Estimates for ideal, clean interfaces

surrogate r2SCAN+rVV10 predicts that Im-3m Mo(110) on C2/c ZnSiO3(110) (remark: this method failed a lab check: work of separation) has a work of separation W_sep of 2 J/m2.
surrogate r2SCAN+rVV10 gives the tetragonal Nb₃Si₂(111)/hexagonal Cr₂AlC(0001) interface a work of separation W_sep of 4.7 J/m2.
surrogate r2SCAN+rVV10 gives P42/mnm MgF2(100) on Pnma Mg2SiO4(100) a work of separation W_sep of 1.5 J/m2.
surrogate r2SCAN+rVV10 gives Pm-3m CsCl(100) on Pm-3m BaSnO3(100) a work of separation W_sep of 0.6 J/m2.
surrogate r2SCAN+rVV10 gives the GdFeO3-type SrRuO₃(010)/monoclinic NdS₂(010) interface (remark: this method failed a lab check: work of separation) a work of separation W_sep of 2.2 J/m2.
surrogate r2SCAN+rVV10 predicts that the cubic AcH₂(111)/face-centered cubic Au(110) interface has a work of separation W_sep of 2.4 J/m2.
surrogate r2SCAN+rVV10 predicts that the cubic V₃Sn(100)/TiSi₂(010) (Cmcm) interface has a work of separation W_sep of 4.3 J/m2.
surrogate r2SCAN+rVV10 gives Cmcm TiSi2(010) on Fm-3m RbBr(100) (remark: this method failed a lab check: work of separation) a work of separation W_sep of 0.5 J/m2.
surrogate r2SCAN+rVV10 gives the hexagonal Be(0001)/orthorhombic CaTiO₃(001) interface (remark: this method failed a lab check: work of separation) a work of separation W_sep of 1.2 J/m2.
surrogate r2SCAN+rVV10 predicts that the L12 ThRh₃(111)/SiO₂(101) (P4₁2₁2) interface (remark: this method failed a lab check: work of separation) has a work of separation W_sep of 2.6 J/m2.
surrogate r2SCAN+rVV10 gives the rutile-structured OsO₂(101)/Ca(001) interface (remark: this method has passed no lab check, and failed one on pairs that react) a work of separation W_sep of 3 J/m2.
surrogate r2SCAN+rVV10 predicts that C2/m Sc2Si2O7(110) on Fd-3m Si(100) has a work of separation W_sep of 0.7 J/m2.
surrogate r2SCAN+rVV10 gives the cubic Mo₃Ga(100)/cubic NiMnSb(111) interface a work of separation W_sep of 3.8 J/m2.
surrogate r2SCAN+rVV10 gives the orthorhombic Ni₂Si(100)/orthorhombic LiC(011) interface (remark: this method failed a lab check: work of separation) a work of separation W_sep of 2.7 J/m2.
surrogate r2SCAN+rVV10 predicts that the body-centered cubic W(100)/orthorhombic perovskite SrNbO₃(010) interface has a work of separation W_sep of 3.2 J/m2.
surrogate r2SCAN+rVV10 predicts that the α-Co₂Si(100)/tetragonal CuGaTe₂(110) interface (remark: this method failed a lab check: work of separation) has a work of separation W_sep of 2.3 J/m2.
surrogate r2SCAN+rVV10 predicts that the hexagonal Si₃N₄(101̄0)/rhombohedral Ba₃As₂O₈(0001) interface has a work of separation W_sep of 1.8 J/m2.
surrogate r2SCAN+rVV10 predicts that the cubic SrHg(111)/cubic ScPt(111) interface has a work of separation W_sep of 2 J/m2.
surrogate r2SCAN+rVV10 gives P63/mmc Tm(10-10) on P63/mmc Ti(0001) a work of separation W_sep of 3 J/m2.
surrogate r2SCAN+rVV10 predicts that I4/mmm In(001) on I4/mmm Sr2ZnN2(110) (remark: this method failed a lab check: work of separation) has a work of separation W_sep of 1.1 J/m2.
surrogate r2SCAN+rVV10 predicts that P63/mmc MnBi(10-10) on I-42d AgGaTe2(110) (remark: this method failed a lab check: work of separation) has a work of separation W_sep of 1 J/m2.
surrogate r2SCAN+rVV10 gives the rhombohedral Sb₂Te₂Se(0001)/cubic Rb₂SnCl₆(111) interface a work of separation W_sep of 0.2 J/m2.
surrogate r2SCAN+rVV10 predicts that P63/mmc Re(10-10) on Fm-3m LuS(100) has a work of separation W_sep of 2.5 J/m2.
surrogate r2SCAN+rVV10 gives the FeB-type ZrGe(001)/tetragonal CoPt(001) interface a work of separation W_sep of 3.8 J/m2.